Machine-learning estimates for known or invented materials (not calculations).

Calculations on the GaAs₀.₅P₀.₃₇₅Sb₀.₁₂₅/GaAs interface, coherently strained to (001)-oriented GaAs with ML-HSE06 with spin–orbit coupling (remark: this method failed a lab check) yield a valence band step from GaAs to GaAs₀.₅P₀.₃₇₅Sb₀.₁₂₅ of 0.05 eV.
With ML-HSE06 with spin–orbit coupling, we obtain for InAs0.8125Sb0.1875/In0.8125Al0.1875As on GaAs(001) (remark: this method failed a lab check) a valence band step from In₀.₈₁₂₅Al₀.₁₈₇₅As to InAs₀.₈₁₂₅Sb₀.₁₈₇₅ of 0.46 eV.
Calculations on the GaSb/In₀.₇₅Ga₀.₂₅As₀.₅₆₂₅Sb₀.₄₃₇₅ interface, coherently strained to (001)-oriented In₀.₆₈₇₅Ga₀.₃₁₂₅As with ML-HSE06 with spin–orbit coupling (remark: this method failed a lab check) yield a valence band step from In₀.₇₅Ga₀.₂₅As₀.₅₆₂₅Sb₀.₄₃₇₅ to GaSb of 0.23 eV.
With ML-HSE06 with spin–orbit coupling, we obtain for the Ga₀.₈₇₅Al₀.₁₂₅Sb/In₀.₁₂₅Al₀.₆₈₇₅Ga₀.₁₈₇₅As₀.₆₂₅Sb₀.₃₇₅ interface, coherently strained to (001)-oriented In₀.₇₅Ga₀.₂₅As (remark: this method failed a lab check) a valence band step from In₀.₁₂₅Al₀.₆₈₇₅Ga₀.₁₈₇₅As₀.₆₂₅Sb₀.₃₇₅ to Al₀.₁₂₅Ga₀.₈₇₅Sb of 0.66 eV.
Calculations on the Ge₀.₇₅Si₀.₂₅/MgSe₀.₃₁₂₅S₀.₆₈₇₅ interface, coherently strained to (001)-oriented Si₀.₂₅Ge₀.₇₅ with ML-HSE06 with spin–orbit coupling (remark: this method failed a lab check) yield a valence band step from MgS₀.₆₈₇₅Se₀.₃₁₂₅ to Si₀.₂₅Ge₀.₇₅ of 2.36 eV.
Calculations on the AlSb₀.₅₆₂₅P₀.₄₃₇₅/InP interface, coherently strained to (001)-oriented InP with ML-HSE06 with spin–orbit coupling (remark: this method failed a lab check) yield a valence band step from InP to AlP₀.₄₃₇₅Sb₀.₅₆₂₅ of 0.41 eV.
Calculations on the Ga₀.₂₅Al₀.₇₅As/Ga₀.₈₁₂₅Al₀.₁₈₇₅As interface, coherently strained to (110)-oriented AlAs with ML-HSE06 with spin–orbit coupling (remark: this method failed a lab check) yield a valence band step from Al₀.₁₈₇₅Ga₀.₈₁₂₅As to Al₀.₇₅Ga₀.₂₅As of -0.33 eV.
Calculations on AlP0.75Sb0.25/In0.125Al0.625Ga0.25P on GaAs(001) with ML-HSE06 with spin–orbit coupling (remark: this method failed a lab check) yield a valence band step from In₀.₁₂₅Al₀.₆₂₅Ga₀.₂₅P to AlP₀.₇₅Sb₀.₂₅ of 0.40 eV.